compound	method	remark	electron tunneling barrier [eV]
amorphous Si0.8Tc0.2O2 on Ge	ML-r²SCAN with hybrid band edges	a learned potential made the glass; this method failed a lab check	2.72
a-La0.9Hf0.1S1.55/4H-SiC interface	ML-r²SCAN with hybrid band edges	a learned potential made the glass; this method failed a lab check	0.03
a-B2Zn2O5/4H-SiC interface	ML-r²SCAN with hybrid band edges	a learned potential made the glass; this method failed a lab check	0.29
a-Ge0.8Sc0.2O1.9/GaN interface	ML-r²SCAN with hybrid band edges	a learned potential made the glass; this method failed a lab check	1.20
a-Si0.8B0.2O1.38N0.35/4H-SiC interface	ML-r²SCAN with hybrid band edges	a learned potential made the glass; this method failed a lab check	2.97
a-Ta0.7Y0.3O2.2/Si interface	ML-r²SCAN with hybrid band edges	a learned potential made the glass; this method failed a lab check	0.90
a-Hf0.6Dy0.4O1.8/InSb interface	ML-r²SCAN with hybrid band edges	a learned potential made the glass; this method failed a lab check; 4f levels left out	3.24
amorphous Al0.5Si0.5N1.17 on SiGe	ML-r²SCAN with hybrid band edges	a learned potential made the glass; this method failed a lab check	1.62
a-Si0.9Hf0.1O2/In2AsP interface	ML-r²SCAN with hybrid band edges	a learned potential made the glass; this method failed a lab check	4.77
a-Ca0.5Ta0.5O0.39N0.91/4H-SiC interface	ML-r²SCAN with hybrid band edges	a learned potential made the glass; this method failed a lab check	-0.41
a-Ba2Nb2O7/GaN interface	ML-r²SCAN with hybrid band edges	a learned potential made the glass; this method failed a lab check	1.63
a-Ca0.6Y0.4O1.2/4H-SiC interface	ML-r²SCAN with hybrid band edges	a learned potential made the glass; this method failed a lab check	-0.43
a-Lu0.6Ga0.4O1.09N0.27/Ga2AsSb interface	ML-r²SCAN with hybrid band edges	a learned potential made the glass; this method failed a lab check	1.56
amorphous Ti0.6Be0.4O1.3 on GaN	ML-r²SCAN with hybrid band edges	a learned potential made the glass; this method failed a lab check	0.75
a-In0.6B0.4O1.5/GaN interface	ML-r²SCAN with hybrid band edges	a learned potential made the glass; this method failed a lab check	-0.32
amorphous Zr0.8Be0.2O1.8 on 4H-SiC	ML-r²SCAN with hybrid band edges	a learned potential made the glass; this method failed a lab check	0.45